ML estimates for materials that may not exist

## cubic Sn [#225], dilute Ge impurity
ML-r2SCAN results
impurity solution energy relative to its pure element: 0.51 eV

## tetragonal terbium bismuth oxide (Tb$_4$Bi$_3$O) [#129], (001) slab
ML-r2SCAN results
work function φ: 3.69 eV

## c-BN(001) with a PtSn$_2$ overlayer
ML-r2SCAN results
interfacial energy γ: 4.84 J/m²

## Y2W3O12 [P213]
ML-HSE06 results
predicted E$_{gap}$: 6.33 eV

## tetragonal intermetallic SmRu$_2$In [#107], neutral In monovacancy, In-rich conditions
ML-r2SCAN results
E$_{form}$: 2.23 eV

## trigonal AsS$_2$ [#164]
ML-r2SCAN results
predicted E$_{gap}$: 0.00 eV

## LuMg(100) on top of CsH(100)
ML-r²SCAN+rVV10 results
remark: this method failed a lab check
work per unit area to separate the interface into two free surfaces: 0.68 J/m²

## amorphous Te40Si28W24Zn8 oxide
ML-r²SCAN with HSE06's shift results
remark: a learned potential made the glass; this method failed a lab check
predicted Tauc band gap: 3.88 eV

## Y2Hf2O7 [Fd-3m], (311) surface
ML-r2SCAN results
E$_{ads}$(O) from r2SCAN: -0.35 eV

## Cr2Rh2N [R-3m]
ML-r2SCAN results
predicted E$_{gap}$: 0.00 eV

## orthorhombic niobium gallium germanide (NbGaGe) [#63], (131) slab
ML-r²SCAN+rVV10 results
work function φ: 4.39 eV

## orthorhombic Ga$_2$AsP [#26], (130) slab, from the bulk band edges
ML-HSE06 results
IP: 5.40 eV

## rhombohedral lutetium tantalum carbide (LuTaC$_2$) [#166], (10$\bar{1}$4) slab
ML-r2SCAN results
specific surface energy: 1.52 J/m²

## trigonal MnTlIO$_6$ [#149], vacancy-mediated Mn self-diffusion, ion charge: 2, path: the easiest
ML-HSE06 on a learned potential's paths results
activation barrier for hopping: 2.39 eV

## β-In$_{0.5}$Al$_{0.5}$GaO$_3$/β-Ga$_{1.75}$Al$_{0.25}$O$_3$ interface, coherently strained to (001)-oriented β-Al$_{0.75}$In$_{0.5}$Ga$_{0.75}$O$_3$
an ML model of a dielectric-dependent hybrid + spin-orbit coupling results
remark: this method failed a lab check
valence band step from β-Al$_{0.25}$Ga$_{1.75}$O$_3$ to β-Al$_{0.5}$In$_{0.5}$GaO$_3$: 0.13 eV

## cubic lithium iron molybdenum fluoride (LiFe$_2$MoF$_6$) [#225]
ML-r²SCAN+U results
bulk modulus B: 83 GPa

## orthorhombic Fe$_8$La$_6$P$_8$O$_3$ [#21]
ML-HSE06 results
predicted E$_{gap}$: 0.00 eV

## Ta(110) on Zr-terminated CaZrO$_3$(010) (orthorhombic perovskite structure)
ML-r²SCAN+rVV10 results
remark: this method failed a lab check
reversible work per unit area to separate the interface into two free surfaces: 2.16 J/m²

## orthorhombic strontium zinc sulfide (SrZn$_2$S$_3$) [#44], Ni-on-Sr substitution
ML-DD-RSH-CAM results
remark: further charges may be stable
acceptor ionization energy (0/-1): 2.50 eV

## rhombohedral intermetallic CoNi$_2$Pt$_2$ [#166]
ML-r2SCAN results
formation enthalpy: -0.07 eV/atom

## melt-quenched amorphous 70.9B$_2$O$_3$-29.1BaO (mol%)
ML-r²SCAN+rVV10 results
remark: a learned potential made the glass
density: 3.00 g/cm^3

## BeAu on Si(001), with segregated Sr
ML-r2SCAN results
interfacial energy γ: 0.66 J/m²

## monoclinic AuCuTe$_2$S$_2$ [#13]
ML-r2SCAN results
predicted E$_{gap}$: 0.03 eV

## monoclinic Au$_2$CuCr$_2$Ti$_4$Se$_{12}$ [#8]
ML-HSE06 results
predicted E$_{gap}$: 0.00 eV

## orthorhombic cerium palladium silicide (Ce$_3$Pd$_4$Si$_4$) [#71]
ML-r2SCAN results
bare plasma frequency ω$_{pl}$: 2.25 eV

## monoclinic Tl$_3$Lu$_3$Li$_2$SeS$_6$ [#15]
ML-r²SCAN, without spin-orbit coupling, over all directions results
electron effective mass m*: 0.67 m_0

## hexagonal barium silver phosphide (BaAgP) [#194], Mn-on-Ag substitution
ML-HSE06 results
remark: further charges may be stable
trap level E$_t$ − E$_v$ (+1/0): 0.48 eV

## ruthenium containing dissolved nickel at 800 kelvin
ML-r2SCAN results
intergranular segregation free energy: -0.38 eV

## orthorhombic PbPtCoOF$_9$ [#74]
ML-r²SCAN+rVV10 results
electron effective mass m*: 5.0 m_0

## KLaSe2 [R-3m], La on Se's site, in the growth that favours it most
ML-r²SCAN+rVV10 with HSE06 band edges results
remark: further charges may be stable
formation energy with the Fermi level at midgap: 1.94 eV

## cubic intermetallic HfCo$_4$Ni [#216]
ML-r2SCAN results
modulus of rigidity: 58 GPa

## monoclinic Bi$_{18}$H$_{24}$Br$_4$I$_2$Sn$_8$ [#12]
ML-r²SCAN+rVV10 results
effective mass of holes: 0.55 m_0